# A fitted model's guesses

With ML-r2SCAN+rVV10 with HSE06 band edges, we obtain for the yttrium(0001)–sodium oxide (111) interface an electron barrier height of 0.8 eV.

Calculations on the rhenium(0001)–SrO-terminated strontium titanate (001) interface with ML-r2SCAN+rVV10 with HSE06 band edges yield an electron barrier height of 0.6 eV.

Calculations on the rhenium(0001)–strontium oxide (001) interface with ML-r2SCAN+rVV10 with HSE06 band edges yield an electron barrier height of 2.0 eV.

Calculations on the antimony(0001)–polar orthorhombic hafnia-structured zirconia(210) interface with ML-r2SCAN+rVV10 with HSE06 band edges yield an electron barrier height of 2.5 eV.

With ML-r2SCAN+rVV10 with HSE06 band edges, we obtain for the silver(001)–sodium fluoride (001) interface an electron barrier height of 4.0 eV.

Calculations on the molybdenum(110)–hafnium silicate (101) interface with ML-r2SCAN+rVV10 with HSE06 band edges yield an electron barrier height of 3.0 eV.

Calculations on the copper(001)–brookite-structured titanium dioxide (001) interface with ML-r2SCAN+rVV10 with HSE06 band edges yield an electron barrier height of 0.5 eV.

Calculations on Nb(110) on Ga2O3(0001) (corundum structure) with ML-r2SCAN+rVV10 with HSE06 band edges yield an electron barrier height of 0.7 eV.